Within ML-DFT (r2SCAN), CaRhCu2 (I4/mmm) is found to have an interband ε2 (2 eV) of 18.9. Within ML-DFT (r2SCAN), cubic Ag1 Bi12 C2 Mg3 O2 (Fm-3m, no. 225) is found to have an interband ε2 (2 eV) of 25.0. Within ML-DFT (r2SCAN), monoclinic Cu2 Rh2 Sb1 (C2/m, no. 12) is found to have an interband ε2 (2 eV) of 17.7. Within ML-DFT (r2SCAN), tetragonal Ca2 In1 Pt7 (P-4m2, no. 115) is found to have an interband ε2 (2 eV) of 21.4. Within ML-DFT (r2SCAN), Hg3HfIr2O9 (P63/mmc) is found to have an interband ε2 (2 eV) of 2.08. Within ML-DFT (r2SCAN), orthorhombic Bi1 Ge1 Mg2 Pt2 (Ibam, no. 72) is found to have an interband ε2 (2 eV) of 14.5. Within ML-DFT (r2SCAN), monoclinic C3 Co2 Zr2 (C2/m, no. 12) is found to have an interband ε2 (2 eV) of 19.6. orthorhombic Ag4 Sc3 Zn2 (Cccm, no. 66) was studied in ML-DFT (r2SCAN), where its interband ε2 (2 eV) equals 14.1. tetragonal Ni1 Pd3 Pt16 Rh5 Ta15 (P-4m2, no. 115) was studied in ML-DFT (r2SCAN), where its interband ε2 (2 eV) equals 25.1. tetragonal N2 Pd6 Sn1 (I4mm, no. 107) was studied in ML-DFT (r2SCAN), where its interband ε2 (2 eV) equals 15.7. Within ML-DFT (r2SCAN), orthorhombic Al1 Ir4 Si1 (Pmc2_1, no. 26) is found to have an interband ε2 (2 eV) of 28.4. Within ML-DFT (r2SCAN), La2MnRh3As4 (P-4m2) is found to have an interband ε2 (2 eV) of 12.8.